Properties predicted by machine learning for real and hypothetical materials

| crystal | symmetry | theory | remark | result |
|---|---|---|---|---|
| a-(SiO₂)₀.₅₂(CaO)₀.₃₅(B₂O₃)₀.₁₃ | - | ML-r2SCAN+rVV10 | a learned potential made the glass | formation energy E_f -3.0 eV per atom |
| La₆As₂Ag₃Se | No. 12 | ML-HSE06 hybrid DFT | - | predicted VBM–CBM gap 0.0 eV |